Surrogate-model predictions

formula; functional; interface separation energy [J/m²]
ZrW2 (110) (Fd-3m)/Y3Ge5 (010) (Fdd2) stack; surrogate r2SCAN+rVV10; 3.4